README: all listed values are machine-learned estimates of what the stated method would give and should not be cited as calculations or measurements. Some random noise has been added.

Property: E$_{bind}$ (neutral defects, positive means attraction); system: H at a substitutional site adjacent to Au at a substitutional site in diamond-cubic Ge (Fd-3m); ML-predicted HSE06 value: about 1.3 eV.
ML-predicted HSE06 puts the pair binding energy (neutral defects, > 0 is attractive) for the Be–N complex (Be_Ge–Nᵢ) in zincblende Si₀.₅Ge₀.₅ (long-range-ordered alloy) at 2.27 eV.
For a complex of Ni replacing Si and Ni replacing Ge (Ni_Si–Ni_Ge) in zinc-blende GeSi (F-43m, ordered alloy), ML-predicted HSE06 gives the pairing energy (neutral pair from neutral constituents, energy released on pairing) as -0.1 eV.
For the interstitial-to-cluster binding energy for a dopant-vacancy complex of composition S2V in diamond cubic Si (Fd-3m) with the manganese interstitial attached (remark: all defects neutral), the ML-predicted HSE06 value is about 1.8 eV.
The binding energy (positive if they attract) (between neutral defects) obtained with ML-predicted HSE06 for the Be-Hf pair (Be(Ge)–Hf(Ge)) in diamond-cubic Ge (Fd-3m, No. 227) is 0.17 eV.
We consider the Be-Ru pair (Be_Si–Ru_i) in diamond cubic silicon (Fd-3m, cubic), for which the ML-predicted HSE06 binding energy (positive if they attract) (between neutral defects) is about 2.30 eV.
Here the stepwise interstitial binding energy for the complex formed when molybdenum at an interstitial site joins the dopant-decorated vacancy N4V in silicon-I (remark: all defects neutral) is given by ML-predicted HSE06 as -0.2 eV.
Estimated sequential binding energy (energy with which the preformed neutral cluster holds one further neutral interstitial) for an extra chromium atom between lattice sites attached to the S2V complex in diamond cubic elemental silicon (Fd3̄m, cubic) (ML-predicted HSE06): 1.5 eV.
For a Ge(Si)-Hf(Si) pair in diamond cubic Si, the binding energy E_b (energy cost of separating the pair) for neutral defects expected from ML-predicted HSE06 is about -0.1 eV.
The ML-predicted HSE06 result for the binding energy (positive if they attract) (between neutral defects) of a defect pair of a Li dopant on a Si site and a vanadium dopant on a Ge site in zinc blende SiGe (F$\bar{4}$3m, #216, chemically ordered alloy) is 2.7 eV.
Here the binding energy E_b for neutral pair from neutral constituents (> 0 is attractive) for a vacancy–Li defect pair (V_Ge–Li_Ge) in zinc blende Si0.5Ge0.5 (F-43m, ordered arrangement of the alloy atoms) is given by ML-predicted HSE06 as about 1.88 eV.
For substitutional Ni on the Ge site adjacent to an interstitial N atom (Ni_{Ge}–N_{i}) in zinc-blende SiGe (ordered alloy), the binding energy (positive if they attract) (between neutral defects) at the ML-predicted HSE06 level of theory is 1.0 eV.
For a system consisting of N at an interstitial site neighboring substitutional Au in α-germanium, the ML-predicted HSE06 complex binding energy for neutral pair from neutral constituents (positive means attraction) is 0.71 eV.
The complex binding energy (> 0 is attractive) for neutral pair from neutral constituents that ML-predicted HSE06 assigns to the Pd–H complex (Pd_Si–H_i) in zincblende SiGe (alloy in an ordered configuration) is about 2.2 eV.
